Estimated by a model fitted to DFT

ML-predicted HSE06 run on Hf0.5Zr0.5O2 in hafnia's polar orthorhombic form, with Hf and Zr in alternate (001) planes, complex of an interstitial Mn atom and Mn at an interstitial site at nearest-neighbour separation finished: pair binding energy (Mn_i(+3) + Mn_i(+3) → Mn_i–Mn_i(+6)) = -0.77 eV
ML-predicted HSE06 run on cubic In2O3, C on O's site next to Cl on O's site finished: binding energy when E_F lies at mid-gap = -1.16 eV
surrogate HSE06 run on 4H-SiC (P63mc), Se at a Si site next to a Cu atom at an interstitial site finished: binding energy for Se_Si(+2) + Cu_i(+1) → Se_Si–Cu_i(+3) = -0.89 eV
ML-HSE06 run on zinc-blende SiGe (F-43m), Be on Ge's site next to P on Ge's site, an ordered alloy finished: equilibrium binding energy at mid-gap = 0.59 eV
ML-estimated HSE06 run on A-La2O3, Be on La's site next to Cu on La's site finished: fixed-charge binding energy (q = -1) = 0.69 eV
surrogate HSE06 run on quartz (SiO2) (P3221), Ag_Si-Sc_Si complex finished: stabilization energy of the pair in Ag_Si(+1) + Sc_Si(0) → Ag_Si–Sc_Si(+1) = 1.37 eV
estimated HSE06 run on hexagonal GaN, Si on Ga's site next to Y on Ga's site finished: binding energy (Fermi level at the conduction band's bottom) = 0.14 eV
ML-estimated HSE06 run on monoclinic ZrO2, interstitial Fe atom directly beside Ge substituting for Zr finished: pair binding energy (Ge_Zr(0) + Fe_i(+2) → Ge_Zr–Fe_i(+2)) = 0.8 eV
ML-estimated HSE06 run on rhombohedral LaAlO3 (R-3c), Ge_Al-Y_La complex finished: equilibrium binding energy at mid-gap = 0.02 eV
ML-predicted HSE06 run on zinc-blende CdTe, nearest-neighbour configuration of one In atom in place of a host Cd atom and Hf on the Cd sublattice finished: binding energy of the pair in charge state +1 = 0.09 eV
surrogate HSE06 run on MgO (Fm-3m), carbon on the magnesium site next to carbon replacing an oxygen atom finished: binding energy (attraction positive) for C_Mg(0) + C_O(-2) → C_Mg–C_O(-2) = 4.39 eV
ML-estimated HSE06 run on zinc-blende GaP, vacancy of Ga next to interstitial Co finished: binding energy of the pair in charge state 0 = 1.44 eV
ML-estimated HSE06 run on theta-Al2O3, Te on O's site next to interstitial H finished: binding energy (positive if they attract) (Fermi level at mid-gap) = 0.54 eV
surrogate HSE06 run on 2H-WS2 (P63/mmc), substitutional Ta on the W site next to the Re-on-W substitution finished: binding energy of the neutral pair = 1.49 eV
ML-HSE06 run on polar orthorhombic HfO2, first-neighbour pair formed by Sr substituting for Hf and one Nb atom in place of a host Hf atom finished: binding energy (positive if they attract) (Nb_Hf(+1) + Sr_Hf(0) → Nb_Hf–Sr_Hf(+1)) = 0.36 eV
ML-HSE06 run on diamond cubic Si (Fd-3m), C_i-Fe_i pair finished: energy gain upon C_i(0) + Fe_i(0) → C_i–Fe_i(0) = 1.5 eV
estimated HSE06 run on c-BN, Na substituting for B directly beside Cu occupying one B site finished: energy gain upon Cu_B(-1) + Na_B(0) → Cu_B–Na_B(-1) = 1.22 eV
ML-estimated HSE06 run on cubic diamond (C), interstitial Co next to interstitial Co finished: binding energy for all-neutral constituents = 1.72 eV
ML-estimated HSE06 run on rutile SnO2, nearest-neighbor pair of a Ti_Sn substitution and Li replacing a Sn atom finished: pair binding energy (Li_Sn(-3) + Ti_Sn(0) → Li_Sn–Ti_Sn(-3)) = 0.38 eV
ML-estimated HSE06 run on sinoite (Si2N2O), Be on Si's site next to Ge on Si's site finished: binding energy for all-neutral constituents = 0.27 eV
ML-estimated HSE06 run on wurtzite BeO (P63mc), Mo-on-Be substitution and one Si atom in place of a host Be atom on neighbouring sites finished: pair binding energy at total charge -3 = 1.39 eV
surrogate HSE06 run on Ge-I, tin atom occupying a germanium site paired with an extra, interstitial fluorine atom finished: neutral-state association energy = -0.01 eV
ML-HSE06 run on zinc-blende GaAs, Cl substituting for As paired with an In_Ga substitution finished: pair binding energy (Cl_As(+2) + In_Ga(0) → Cl_As–In_Ga(+2)) = 0.2 eV
ML-HSE06 run on rutile TiO2, 1NN complex of one Cl atom in an interstitial position with a single Y atom replacing Ti finished: binding energy (positive if they attract) (Y_Ti(0) + Cl_i(+1) → Y_Ti–Cl_i(+1)) = 0.39 eV
surrogate HSE06 run on beta-Si3N4, one C atom in place of a host Si atom and B on the Si sublattice on neighbouring sites finished: binding energy with pair and constituents neutral = 0.92 eV
ML-estimated HSE06 run on hafnon, HfSiO4, arsenic at a silicon site paired with a vacancy on the oxygen site finished: binding energy (attraction positive) for As_Si(+1) + v_O(+2) → As_Si–v_O(+3) = -0.83 eV
ML-estimated HSE06 run on cubic InP (F-43m), Na substituting for In and Cd occupying one In site side by side finished: binding energy (attraction positive) for Cd_In(-1) + Na_In(0) → Cd_In–Na_In(-1) = 0.26 eV
ML-predicted HSE06 run on zinc-blende ZnSe, 1NN complex of interstitial Na with substitutional Li on the Zn site finished: pair binding energy at total charge 0 = 0.58 eV
estimated HSE run on wurtzite ZnO (P6₃mc, hexagonal), complex of Y incorporated on the Zn sublattice and an interstitial vanadium atom finished: pair binding energy for Fermi level in the middle of the gap (positive if bound) = -0.95 eV
ML-HSE06 run on wurtzite AlN (P63mc), S at a N site paired with interstitial Na finished: binding energy (positive if they attract) (between neutral defects) = 1.02 eV
surrogate HSE06 run on zinc-blende ZnTe, S on the Te sublattice and F at an interstitial site on neighbouring sites finished: binding energy (attraction positive) for S_Te(0) + F_i(-1) → S_Te–F_i(-1) = 0.22 eV
ML-estimated HSE06 run on zinc-blende ZnS (F-43m), complex of P at a site normally held by Zn and the Si-on-Zn substitution at nearest-neighbour separation finished: complex binding energy for total charge +3 = -0.63 eV